Machine-learning estimates, not calculations

ML-estimated HSE06 gives one Te atom in place of a host O atom directly beside F substituting for O in hafnon (HfSiO4) (remark: shallow levels aren't counted) a -1/-3 level relative to the VBM of 6.94 eV.
surrogate HSE06 predicts that a nearest-neighbor pair of Pd on the C site and As at a C site in diamond has a binding energy associated with As_C(+1) + Pd_C(+1) → As_C–Pd_C(+2) of -1.07 eV.